Surrogate-model predictions

rock-salt TbAs(100)/tetragonal Zr2Si(001) interface by surrogate r2SCAN+rVV10 => work of separation W_sep 2.56 J/m^2
rutile RuO2(110)/hexagonal TaSi2(0001) interface by surrogate r2SCAN+rVV10 => work of separation W_sep 3.06 J/m^2
Pm-3m ScPd3(110) on R3m BaTiO3(11-20) by surrogate r2SCAN+rVV10 (remark: this method failed a lab check: work of separation) => work of separation W_sep 1.97 J/m^2
cubic Fe4N(111)/tetragonal HgCdTe2(100) [zincblende (110)] interface by surrogate r2SCAN+rVV10 (remark: this method failed a lab check: work of separation) => work of separation W_sep 1.95 J/m^2
orthorhombic Cu2SnTe3(010)/cubic CeO2(110) interface by surrogate r2SCAN+rVV10 (remark: this method failed a lab check: work of separation) => work of separation W_sep 0.44 J/m^2
TiSi2(021) [Cmcm]/orthorhombic Ca2Ge(100) interface by surrogate r2SCAN+rVV10 (remark: this method failed a lab check: work of separation) => work of separation W_sep 1.28 J/m^2
orthorhombic Ag2SO4(001)/loellingite FeAs2(010) interface by surrogate r2SCAN+rVV10 => work of separation W_sep 1.34 J/m^2
rhombohedral PdCoO2(01-12)/tetragonal CuAu(001) interface by surrogate r2SCAN+rVV10 => work of separation W_sep 2.37 J/m^2
cubic CsBr(110)/rhombohedral AlF3(10-14) interface by surrogate r2SCAN+rVV10 => work of separation W_sep 0.49 J/m^2
rhombohedral Ni3C(01-12)/trigonal Ti6O(10-10) interface by surrogate r2SCAN+rVV10 => work of separation W_sep 5.66 J/m^2
tetragonal TiAl(001)/hexagonal CdS(11-20) interface by surrogate r2SCAN+rVV10 (remark: this method failed a lab check: work of separation) => work of separation W_sep 2.71 J/m^2
fcc Cu(100)/hexagonal ScB2(11-20) interface by surrogate r2SCAN+rVV10 => work of separation W_sep 3.49 J/m^2
Cmce LaOS(201) on P21/c SrBiO3(10-1) by surrogate r2SCAN+rVV10 => work of separation W_sep 1.15 J/m^2
cubic SrTl(110)/tetragonal HgCdTe2(100) [zincblende (110)] interface by surrogate r2SCAN+rVV10 (remark: this method failed a lab check: work of separation) => work of separation W_sep 1.21 J/m^2
cubic CoGa(110)/anti-ThCr2Si2-type Gd2BiO2(001) interface by surrogate r2SCAN+rVV10 => work of separation W_sep 2.43 J/m^2
I4/mmm NbPd3(001) on P42/mnm V8N(100) by surrogate r2SCAN+rVV10 => work of separation W_sep 5.14 J/m^2
hcp Er(10-10)/cubic KCl(100) interface by surrogate r2SCAN+rVV10 (remark: this method failed a lab check: work of separation) => work of separation W_sep 0.35 J/m^2
orthorhombic Cd2GeAs4(001)/cubic In2O3(100) interface by surrogate r2SCAN+rVV10 => work of separation W_sep 1.2 J/m^2
cubic HoTl(111)/rutile RuO2(100) interface by surrogate r2SCAN+rVV10 => work of separation W_sep 4.8 J/m^2
cubic NbC(100)/rock-salt TbTe(100) interface by surrogate r2SCAN+rVV10 => work of separation W_sep 1.11 J/m^2
orthorhombic Ta5B6(010)/cubic Pd13Te3(100) interface by surrogate r2SCAN+rVV10 => work of separation W_sep 4.57 J/m^2
cubic Ta3Al2C(100)/rock-salt NaH(100) interface by surrogate r2SCAN+rVV10 (remark: this method failed a lab check: work of separation) => work of separation W_sep 1.33 J/m^2
Fd-3m LuIr2(111) on Pm-3m YAg(111) by surrogate r2SCAN+rVV10 => work of separation W_sep 4.4 J/m^2
cubic Ge(111)/β-BaB2O4(11-20) interface by surrogate r2SCAN+rVV10 => work of separation W_sep 0.91 J/m^2
cubic DyH2(110)/hexagonal SrIn2P2(0001) interface by surrogate r2SCAN+rVV10 (remark: this method failed a lab check: work of separation) => work of separation W_sep 1.38 J/m^2
Sr(001) on PdCoO2(01−12) (delafossite structure) by surrogate r2SCAN+rVV10 (remark: this method has passed no lab check, and failed one on pairs that react) => work of separation W_sep 2.1 J/m^2
tetragonal TiAl3(112)/tetragonal Pt3Ge(112) interface by surrogate r2SCAN+rVV10 => work of separation W_sep 3.92 J/m^2
zircon-type NbBO4(100)/hexagonal GaN(10-10) interface by surrogate r2SCAN+rVV10 => work of separation W_sep 0.93 J/m^2
Im-3m Nb(100) on F-43m InSb(100) by surrogate r2SCAN+rVV10 (remark: this method failed a lab check: work of separation) => work of separation W_sep 2.78 J/m^2
vacancy-ordered double perovskite Cs2ZrCl6(111)/hexagonal ZnS(10-10) interface by surrogate r2SCAN+rVV10 => work of separation W_sep 0.35 J/m^2
α-BiNbO4(010)/trigonal Er2O2Se(01-11) interface by surrogate r2SCAN+rVV10 => work of separation W_sep 0.43 J/m^2
orthorhombic ZrGe2(001)/orthorhombic La3TaO7(100) interface by surrogate r2SCAN+rVV10 (remark: this method failed a lab check: work of separation) => work of separation W_sep 1.63 J/m^2